triclinic Zn₂PuNa₃Si₂O₁₀ (space group No. 2); ML-r2SCAN+U; Θ_D from the first moment of the phonon DOS: 721 K
orthorhombic GaMgAgBr₆ (space group No. 23); ML-DFT-r2SCAN; Θ_D from the first moment of the phonon DOS: 234 K
orthorhombic In₂CaSr₂P₄ (space group No. 19); ML-r2SCAN+rVV10; Θ_D from the first moment of the phonon DOS: 335 K
monoclinic Mg₃P₄O₁₄ (space group No. 14); ML-DFT-r2SCAN; Θ_D from the first moment of the phonon DOS: 994 K
Ta2CoRhSn2 (space group Pm); ML-DFT-r2SCAN; Θ_D from the first moment of the phonon DOS: 330 K
tetragonal GaBa₃SbO₇ (space group No. 107); ML-r2SCAN+U; Θ_D from the first moment of the phonon DOS: 540 K
orthorhombic ScCuCa (space group No. 62); ML-DFT-r2SCAN; Θ_D from the first moment of the phonon DOS: 278 K
tetragonal AgCuSiErSe₄ (space group No. 82); ML-r2SCAN+rVV10; Θ_D from the first moment of the phonon DOS: 287 K